Estimates, from a fitted model

# ML-estimated formation enthalpy [eV atom⁻¹]; ML-estimated compression modulus [GPa]
Br$_{11}$Cs$_{5}$MnSn -1.65, 13
Ta2In5 [P4/mbm] -0.01, 90
Cl$_{3}$FeGdI$_{3}$ -1.38, 17
TlBrO4 -0.24, 26
Ge$_{6}$La -0.28, 73
FSb$_{3}$Sr$_{5}$ -1.67, 40
BrCSb 0.47, 13
In$_{3}$Sc$_{5}$ [#193] -0.53, 72
Cu$_{2}$O$_{16}$Zr$_{7}$ -3.28, 160
Ga$_{2}$Li$_{5}$ -0.23, 29
Ba$_{2}$S$_{5}$ -1.49, 36
MgIn2F8 -3.01, 63
Ge$_{2}$Ir -0.29, 170
SbSN [P4/nmm] 0.08, 30
F$_{6}$Li$_{3}$Tm -3.67, 62
Ca$_{0.82}$Fe$_{0.18}$O -2.94, 120